Estimates from a network trained on simulations:

ML-r2SCAN with HSE06's shift gives non-crystalline Se-Te-W (22 at.% Te and 19 at.% W, balance Se) (remark: a learned potential made the glass; this method failed a lab check) a predicted Tauc optical gap of 1.27 eV. ML-r2SCAN with HSE06's shift gives amorphous Al38Si37Co14Sr11 oxynitride with 44% N (remark: a learned potential made the glass; this method failed a lab check) a predicted Tauc optical gap of 3.97 eV. ML-r2SCAN with HSE06's shift gives amorphous Al73Si22Zr5 oxynitride with 50% N (remark: a learned potential made the glass; this method failed a lab check) a predicted Tauc optical gap of 4.18 eV. ML-r2SCAN with HSE06's shift predicts that amorphous P90Ca10 oxynitride with 55% N (remark: a learned potential made the glass; this method failed a lab check) has a predicted Tauc optical gap of 5.30 eV. ML-r2SCAN with HSE06's shift predicts that non-crystalline yttrium silicon lanthanum oxide (Y0.38Si0.33La0.29O1.665) (remark: a learned potential made the glass; this method failed a lab check) has a predicted Tauc optical gap of 5.91 eV. ML-r2SCAN with HSE06's shift gives a-Pb<sub>22.4</sub>Te<sub>18.4</sub>O<sub>59.2</sub> (remark: a learned potential made the glass; this method failed a lab check) a predicted Tauc optical gap of 3.32 eV. ML-r2SCAN with HSE06's shift gives non-crystalline Se-Ge-Te (33 at.% Ge and 15 at.% Te, balance Se) (remark: a learned potential made the glass; this method failed a lab check) a predicted Tauc optical gap of 1.14 eV. ML-r2SCAN with HSE06's shift gives amorphous Hf55La38Y7 oxide (remark: a learned potential made the glass; this method failed a lab check) a predicted Tauc optical gap of 5.45 eV. ML-r2SCAN with HSE06's shift gives amorphous Al56Y23Ta15Ba6 oxide (remark: a learned potential made the glass; this method failed a lab check) a predicted Tauc optical gap of 5.31 eV. ML-r2SCAN with HSE06's shift predicts that non-crystalline Se-Ag-S (37 at.% Ag and 15 at.% S, balance Se) (remark: a learned potential made the glass; this method failed a lab check) has a predicted Tauc optical gap of 0.76 eV. ML-r2SCAN with HSE06's shift predicts that amorphous Si63Mg21Ni16 oxide (remark: a learned potential made the glass; this method failed a lab check) has a predicted Tauc optical gap of 5.30 eV. ML-r2SCAN with HSE06's shift gives amorphous Sb42Y13Se37Bi8 (remark: a learned potential made the glass; this method failed a lab check) a predicted Tauc optical gap of 0.81 eV. ML-r2SCAN with HSE06's shift predicts that amorphous Hf73Y18Si9 oxide (remark: a learned potential made the glass; this method failed a lab check) has a predicted Tauc optical gap of 5.58 eV. ML-r2SCAN with HSE06's shift predicts that non-crystalline tin yttrium boron oxide (Sn0.56Y0.24B0.2O1.78) (remark: a learned potential made the glass; this method failed a lab check) has a predicted Tauc optical gap of 3.33 eV. ML-r2SCAN with HSE06's shift gives non-crystalline hafnium phosphorus aluminum oxide (Hf0.39P0.34Al0.27O2.035) (remark: a learned potential made the glass; this method failed a lab check) a predicted Tauc optical gap of 6.15 eV. ML-r2SCAN with HSE06's shift gives non-crystalline (Te0.82Hf0.18)O2 (remark: a learned potential made the glass; this method failed a lab check) a predicted Tauc optical gap of 3.64 eV.